# Machine-learning estimates for known or invented materials (not first-principles results)

Formula & Space group & System & Theory & Remark & Result \\
\hline
Sr$_{16}$La$_2$InSnPt$_4$ & C2 & - & ML-r²SCAN & - & formation energy -0.51 eV/atom \\
Al$_2$Te$_4$O$_{11}$ & P2$_1$/c & - & ML-r²SCAN & without LO-TO splitting & highest zone-center phonon 856 cm-1 \\
Ti$_5$AgHS$_9$ & P4/mmm & - & ML-r2SCAN+D4 & - & shear modulus 28.5 GPa \\
Cr$_6$BC$_3$ & P2$_1$/m & - & ML-r²SCAN & - & shear modulus 159 GPa \\
InAlSe3 & Cc & Cl on Se's site & ML-r2SCAN+rVV10 with HSE06 band edges & further charges may be stable & transition level above valence band (+1/0) 1.73 eV \\
SrPa$_2$O$_6$ & P$\bar{3}$1m & - & ML-r²SCAN & - & shear modulus 38.3 GPa \\
C$_{33}$H$_{33}$Fe$_3$MoO$_3$P$_3$ & R3 & - & ML-HSE06 & - & predicted band gap 4.01 eV \\
β-Ca & - & dilute Cu impurity & ML-r²SCAN & - & heat of solution from its element 0.72 eV \\
film of a-Zn$_{0.5}$Ta$_{0.5}$O$_{1.5}$N$_{0.17}$ on GaN & - & - & ML-r2SCAN with hybrid band edges & a learned potential made the glass; this method failed a lab check & electron barrier 1.26 eV \\
(0001)-oriented CaCuMgSe$_2$ surface & P3m1 & - & ML-r²SCAN & - & surface energy 0.44 J/m2 \\
Zr8GeN2 & C2/m & - & ML-r²SCAN & - & predicted band gap 0.00 eV \\
Mg$_4$Ga$_5$ & I4/mmm & - & ML-r²SCAN & - & formation energy -0.08 eV/atom \\
Ru3Os on amorphous SiO2 & - & - & ML-r²SCAN & a learned potential made the glass & unrelaxed work of separation 0.87 J/m² \\
PdW$_3$Si$_2$ & P4mm & - & ML-r²SCAN & - & predicted band gap 0.00 eV \\
Ba2SrAl2N4 & Pnn2 & - & ML-HSE06 & - & predicted band gap 2.34 eV \\
Ir(111)–BeAl$_2$O$_4$(100) interface & - & - & ML-r2SCAN+rVV10 with HSE06 band edges & - & electron barrier 5.73 eV \\